Properties predicted by machine learning for materials that may not exist (not first-principles results)

## Nd6Se4SN2O (space group Cmce), neutral Se vacancy, Se-rich
ML-r²SCAN results
defect formation energy: 4.2 eV

## Li7BiTe2 (space group C2/m), neutral Te vacancy, Te-rich
ML-r2SCAN+rVV10 results
defect formation energy: 4.2 eV

## K$_{3}$In$_{3}$Te$_{3}$O$_{5}$F$_{20}$ (space group P4/nmm, no. 129), neutral $\mathrm{Va_{K}}$, K-rich
ML-r²SCAN results
defect formation energy: 6.6 eV

## LaYCo$_{4}$B$_{4}$ (space group P4/mmm, no. 123), neutral $\mathrm{Va_{B}}$, B-rich
ML-r²SCAN results
defect formation energy: 2.5 eV

## Si2AsTe (space group P-3m1), neutral Te vacancy, Te-rich
ML-r2SCAN+rVV10 results
defect formation energy: 2.4 eV

## Ra$_{3}$In$_{2}$(SbO$_{4}$)$_{4}$ (space group P2$_{1}$/c, no. 14), neutral $\mathrm{Va_{O}}$, O-rich
ML-HSE results
defect formation energy: 3.2 eV

## Sc$_{2}$Ti$_{2}$O$_{5}$Se$_{2}$ (space group I4/mmm, no. 139), neutral $\mathrm{Va_{O}}$, O-rich
ML-r²SCAN results
defect formation energy: 5.4 eV

## La$_{5}$Al$_{4}$ (space group C2/m, no. 12), neutral $\mathrm{Va_{La}}$, La-rich
ML-r²SCAN results
defect formation energy: 1.7 eV

## ThCrSi3 (space group P63/mmc), neutral Si vacancy, Si-rich
ML-r²SCAN results
defect formation energy: 1.1 eV

## ScAl$_{2}$Ag$_{4}$ (space group I4/mmm, no. 139), neutral $\mathrm{Va_{Sc}}$, Sc-rich
ML-r²SCAN results
defect formation energy: 2.1 eV

## Mn$_{3}$B$_{2}$ (space group P4/mbm, no. 127), neutral $\mathrm{Va_{Mn}}$, Mn-rich
ML-r²SCAN results
defect formation energy: 2.3 eV

## Cs$_{2}$Rb$_{2}$HfTe$_{4}$ (space group I$\bar{4}$2m, no. 121), neutral $\mathrm{Va_{Te}}$, Te-rich
ML-r2SCAN+rVV10 results
defect formation energy: 4.1 eV

## CuAlSnS$_{4}$ (space group P3, no. 143), neutral $\mathrm{Va_{S}}$, S-rich
ML-r²SCAN results
defect formation energy: 1.8 eV

## ordered Hf$_{0.75}$Zr$_{0.25}$C (space group Pm$\bar{3}$m, no. 221), neutral $\mathrm{Va_{C}}$, C-rich
ML-GGA-PBEsol results
defect formation energy: 1.2 eV

## Mo$_{19}$S$_{32}$ (space group R3m, no. 160), neutral $\mathrm{Va_{Mo}}$, Mo-rich
ML-r²SCAN results
defect formation energy: 3.4 eV

## strontium metaniobate (space group Pm$\bar{3}$, no. 200), neutral $\mathrm{Va_{O}}$, O-rich
ML-r²SCAN results
defect formation energy: 4.7 eV